A fitted model's guesses for known or invented materials.

[ML-r2SCAN] La2Ni3/InAs (001) interface: energy per unit interface area = -1.8 J/m²
[ML-r2SCAN] Ca2N/GaN (10-10) interface: energy per unit interface area = 0.5 J/m²
[ML-r2SCAN] PtCoO2/GaP (110) interface: energy per unit interface area = -1.6 J/m²
[ML-r2SCAN] TiNiGa/ZnO (0001) interface: energy per unit interface area = -1.6 J/m²
[ML-r2SCAN] Be2Fe/c-BN (001) interface: energy per unit interface area = 3.4 J/m²
[ML-r2SCAN] YGa6 on Ge(110): energy per unit interface area = 0.2 J/m²
[ML-r2SCAN] YIr2 on ZnO(000-1): energy per unit interface area = -2.5 J/m²
[ML-r2SCAN] Ir on ZnO(0001): energy per unit interface area = 2.4 J/m²
[ML-r2SCAN] Sc5Si3/AlGaN2 (10-10) interface: energy per unit interface area = -0.2 J/m²
[ML-r2SCAN] Au2Bi/Ge (111) interface: energy per unit interface area = 0.3 J/m²
[ML-r2SCAN] VRh3 on ZnO(000-1): energy per unit interface area = 1.2 J/m²
[ML-r2SCAN] CoGa/Ge (110) interface: energy per unit interface area = 0.8 J/m²
[ML-r2SCAN] TiC/SiGe (110) interface: energy per unit interface area = 0.8 J/m²
[ML-r2SCAN] Hf5Si3/InGaP2 (110) interface: energy per unit interface area = 0.2 J/m²
[ML-r2SCAN] Hf3Si2/AlGaN2 (000-1) interface: energy per unit interface area = 0.1 J/m²
[ML-r2SCAN] V3Sb/GaAs (001) interface: energy per unit interface area = 0.9 J/m²
[ML-r2SCAN] PtGe2 on CdTe(110): energy per unit interface area = 0.7 J/m²
[ML-r2SCAN] LaTe/H-terminated diamond (111) interface: energy per unit interface area = -0.5 J/m²
[ML-r2SCAN] Mo2N/SiGe (001) interface: energy per unit interface area = 1.1 J/m²
[ML-r2SCAN] YIn3/Si (001) interface, with In segregation: energy per unit interface area = 0.7 J/m²
[ML-r2SCAN] TaGe2/Cd2SeTe (001) interface: energy per unit interface area = 1.2 J/m²
[ML-r2SCAN] ErAs/β-Ga2O3 (001) interface: energy per unit interface area = -1.6 J/m²
[ML-r2SCAN] PdBi2 on AlN(000-1): energy per unit interface area = 2.2 J/m²
[ML-r2SCAN] Zr5Te4 on 4H-SiC(0001): energy per unit interface area = 1.8 J/m²
[ML-r2SCAN] RhBi on ZnO(0001): energy per unit interface area = 1.2 J/m²
[ML-r2SCAN] Hf5Sn3 on Ga2AsP(110): energy per unit interface area = 0.0 J/m²
[ML-r2SCAN] YB2/F-terminated diamond (110) interface: energy per unit interface area = -4.2 J/m²
[ML-r2SCAN] Cr3Si/3C-SiC (110) interface: energy per unit interface area = 3.0 J/m²
[ML-r2SCAN] ScIn3/4H-SiC (000-1) interface: energy per unit interface area = 1.3 J/m²
[ML-r2SCAN] ScSi/CdS (000-1) interface: energy per unit interface area = -1.5 J/m²
[ML-r2SCAN] Ir on β-Ga2O3(001): energy per unit interface area = 2.8 J/m²
[ML-r2SCAN] V5Si3/diamond (110) interface: energy per unit interface area = 3.9 J/m²